Compound	Functional	Remark	Work of interfacial separation per unit area [J/m2]
TiN (001) in contact with NiGe (011) (MnP structure)	ML-r2SCAN+rVV10	this method failed a lab check	1.39